Neural-network predictions for materials that may not exist (not calculations)

compound	space group	method	plasma frequency [eV]
Ru6Ga5Nb4Ti5	P4/mmm	ML-r2SCAN	2.49
ordered TaW2.5Mo0.5	Pbam	ML-r2SCAN	6.22
Pt9MnTe2	P4/mmm	ML-r2SCAN	2.91
Bi8SrGa2	C2/m	ML-r2SCAN	3.67
Tl2HgTe	P4/mmm	ML-r2SCAN+rVV10	4.09
CaTi4S8	R-3m	ML-r2SCAN	2.44
CoTiAs2	P4/nmm	ML-r2SCAN	3.93
WCo2V6Al3Ba4	Fmmm	ML-r2SCAN	1.82